Estimated by a model fitted to DFT

ML-estimated r2SCAN+rVV10 predicts that Zn(0001) on Hf-ended SrHfO3(101) (orthorhombic perovskite structure) (remark: this method failed a lab check: a work of adhesion's change between two substrates) has a work of separation of 0.8 J/m².
ML-estimated r2SCAN+rVV10 gives Fm-3m Co2MnSi(111) on top of Cmcm TiSi2(021) a work of separation of 4.4 J/m².
ML-estimated r2SCAN+rVV10 predicts that Pm-3m CsPbCl3(110) on top of P-4m2 AlGaAs2(112) [zincblende (110)] has a work of separation of 0.6 J/m².
ML-estimated r2SCAN+rVV10 gives I41/amd WB(001) on P42/mnm IrO2(100) a work of separation of 3.1 J/m².
ML-estimated r2SCAN+rVV10 predicts that R-3c MgCO3(10-14) on top of I4/mmm Ca4Bi2O(001) has a work of separation of 0.6 J/m².
ML-estimated r2SCAN+rVV10 gives Pnma Cr3C2(001) on top of P-3m1 Ta2C(0001) a work of separation of 5.4 J/m².
ML-estimated r2SCAN+rVV10 predicts that Fm-3m Co2FeAl(100) on top of Fm-3m Pt(100) has a work of separation of 6 J/m².
ML-estimated r2SCAN+rVV10 gives Na(110) on Pd2Si(0001) (Fe2P structure) (remark: this method has passed no lab check, and failed one on pairs that react) a work of separation of 1.5 J/m².